Properties predicted by machine learning for materials that may not exist

We ran ML-r²SCAN+U on FeO3Se in P42/ncm and found that its estimated E_g (direct) is 2.9 eV.
When F3FeLi in P21/m is calculated with ML-r²SCAN+U, the estimated E_g (direct) is 3.2 eV.
When CrH18I7N6 in C2/m is calculated with ML-r²SCAN+U+rVV10, the estimated E_g (direct) is 1.7 eV.
When CsN3NiPb3S3 in P21/c is calculated with ML-r2SCAN meta-GGA, the estimated E_g (direct) is 0.6 eV.
When O8SeWZr in R3 is calculated with ML-HSE06 hybrid DFT, the estimated E_g (direct) is 4.6 eV.
When Na2Te3Th in C2/m is calculated with ML-HSE06 hybrid DFT, the estimated E_g (direct) is 2.4 eV.
We ran ML-HSE06 hybrid DFT on C18H4ZnF10N2O4 in P-1 and found that its estimated E_g (direct) is 3.7 eV.
When Ga2Ni2O9RhTc in Cmmm is calculated with ML-HSE06 hybrid DFT, the estimated E_g (direct) is 1.1 eV.
When As6BaSr8 in R-3 is calculated with ML-HSE06 hybrid DFT, the estimated E_g (direct) is 1.5 eV.
We ran ML-r2SCAN meta-GGA on BeCaOS in Pnma and found that its estimated E_g (direct) is 4.2 eV.
We ran ML-HSE06 hybrid DFT on B2CaIrO6 in R-3 and found that its estimated E_g (direct) is 1.8 eV.
When Ag2HgSiTe4 in I-4 is calculated with ML-r²SCAN+rVV10, the estimated E_g (direct) is 0.5 eV.
When Rb10Te4O in I4/m is calculated with ML-r²SCAN+rVV10, the estimated E_g (direct) is 2.1 eV.
When PtSb2 in Pa-3 is calculated with ML-r²SCANh, the estimated E_g (direct) is 0.7 eV.
When Co8Ge9Te7 in P63/mmc is calculated with ML-HSE06 hybrid DFT, the estimated E_g (direct) is 0.8 eV.
We ran ML-HSE06 hybrid DFT on CsKGa2F8 in R-3 and found that its estimated E_g (direct) is 8.3 eV.